Surrogate-model predictions for known or invented materials (not simulated directly):

Calculations on NaSc(CO3)2 (C2/c) with ML-DFT-r2SCAN yield a mean electron mass of 2.2 electron masses. Calculations on NaCaPO4 (Pnma) with ML-r2SCAN+U and HSE06 yield a static permittivity of 7. With ML-r2SCAN+rVV10, we obtain for Si0.62Ca0.21In0.09Al0.08O0.943N0.508 glass (remark: a learned potential made the glass) a formation energy of -2.3 eV/atom. With an ML model of a dielectric-dependent hybrid+SOC, we obtain for an Y0.5La0.5AlO3/LaY0.25Al0.75O3 heterostructure, strained to KNb0.25Sb0.75O3 (001) (remark: this method failed a lab check) an electron barrier from the first layer into the second of -0.3 eV. Calculations on the CaTa11N12 (10-10) surface (R32) with ML-DFT-r2SCAN yield a surface energy of 2.6 J/m². Calculations on the (0001) surface of CdMnTeO6 (P312) with an ML model of the study of adsorption in HSE06 (starting from r2SCAN's structures) yield an adsorption energy of H2O by HSE06 of -1.0 eV. Calculations on the VAsO5 (010) surface (P212121) with ML-DFT-r2SCAN yield a surface energy of 0.5 J/m². Calculations on W(110) deposited on Ta-terminated TaB2(0001) with ML-r2SCAN+rVV10 (remark: this method failed a lab check) yield a work of separation of 6.2 J/m².